| Crystal | Space group | Functional | Result |
|---|---|---|---|
| Mn9In10Pt5 | P4/mmm, #123 | ML-r2SCAN | ħω_p (intraband, unscreened) 3.59 eV |
| Ba2Hf3O8 | R-3m, #166 | ML-r2SCAN | density of states effective mass for electrons 0.87 m0 |
| ScRh3Au2 | P-3m1 | ML-r2SCAN | stiffness coefficient c33 273 GPa |
| TlOF | P21/c, #14 | ML-r2SCAN | max. phonon frequency 633 cm^-1 |